A machine-learned model estimated all of the following values to approximate the stated functional; they are not calculations or measurements. Some random noise has been added.

For a system consisting of a single palladium adatom with hydrogen occupying one S site as its nearest neighbour in monolayer MoS2 (remark: all defects neutral), the estimated hybrid DFT (HSE06) defect-defect binding energy is about 2.22 eV.
What does estimated hybrid DFT (HSE06) give for the binding energy (positive if they attract) (between neutral defects) of Ag at the Cu position adjacent to As at the O position in cuprite Cu2O? -0.20 eV.
For the Sc–Pt complex (Sc_Ga–Pt_i) in zincblende gallium(III) antimonide (#216), we find the estimated hybrid DFT (HSE06) binding energy Eb for neutral defects (positive = bound) to be 1.6 eV.
The estimated hybrid DFT (HSE06) data give the binding energy for neutral pair from neutral constituents (energy released on pairing) for Cl on O's site next to interstitial W in rutile SnO2 (P42/mnm) as -1.04 eV.
Turning to the 1NN complex of an adsorbed sulfur atom with a single platinum adatom in monolayer MoSe2 (remark: all defects neutral), the estimated hybrid DFT (HSE06) binding energy amounts to about 2.5 eV.
What does estimated hybrid DFT (HSE06) give for the binding energy (positive if they attract) (between neutral defects) of the Se-vacancy pair (Se_O–Vac_Ti) in antiferrodistortive TiSrO3? 4.0 eV.
The entry for interstitial sodium complexed with interstitial tantalum in Cd1 Te1 records the estimated hybrid DFT (HSE06) association energy (neutral pair from neutral constituents, isolated defects minus complex) as 1.0 eV.
If estimated hybrid DFT (HSE06) is used for a Br(N)-Zn(i) pair in wurtzite AlN (P63mc), the resulting binding energy for neutral pair from neutral constituents (isolated defects minus complex) is about -0.6 eV.
Result for Zn_i–Ta_i in gallium phosphide, estimated hybrid DFT (HSE06) level, binding energy (positive if they attract) (between neutral defects): about 0.88 eV.
Next is a vacancy of N next to interstitial Mo in BN (F-43m), where estimated hybrid DFT (HSE06) puts the binding energy (positive if they attract) (between neutral defects) at 7.71 eV.
Within the estimated hybrid DFT (HSE06) approximation, the binding energy (positive if they attract) (between neutral defects) for the Re_In–Mo_In center in bixbyite In2O3 takes the value about -0.4 eV.
With estimated hybrid DFT (HSE06), the pairing energy (neutral pair from neutral constituents, energy released on pairing) for Al on Sr's site next to interstitial S in tetragonal SrTiO3 (I4/mcm) is 4.0 eV.
Note that the estimated hybrid DFT (HSE06) complex binding energy for neutral defects (energy released on pairing) for silver replacing silicon paired with zinc replacing hafnium in hafnon (hafnium orthosilicate) is 0.1 eV.
The estimated hybrid DFT (HSE06) number for the complex binding energy for neutral pair from neutral constituents (energy released on pairing) of the C$_\text{O}$-Cl$_\text{O}$ complex in tetragonal germanium dioxide is 2.3 eV.
The Eb (neutral defects, positive = bound) that estimated hybrid DFT (HSE06) assigns to a vacancy of O next to Ti on Ce's site in ceria (CeO2) (Fm-3m) is 0.94 eV.
With the estimated hybrid DFT (HSE06) functional, the binding energy Eb (positive if bound) for neutral pair from neutral constituents for Be on Zr's site next to Pt on Si's site in ZrSiO4 (I41/amd) works out to about 2.0 eV.
